Calculated results with some random noise added

monoclinic HfO2 [P21/c], Zr on Hf's site next to interstitial F
functional: approximate HSE06
remark: the host may rearrange around Zr_Hf–F_i(0); Zr_Hf–F_i can rearrange into a lower defect
(0/−1) charge transition level below the CBM: 4.3 eV

hexagonal GaN, (P_N + Al_Ga) complex
functional: approximate HSE06
(+1/0) charge transition level below the CBM: 2.92 eV

monoclinic ZrO2, (H_i + Sr_Zr) complex
functional: approximate HSE06
remark: the host may rearrange around Sr_Zr–H_i(+2); a lower state of Sr_Zr–H_i(+2) may be missing; the host may rearrange around Sr_Zr–H_i(+1)
(+2/+1) charge transition level below the CBM: 4.66 eV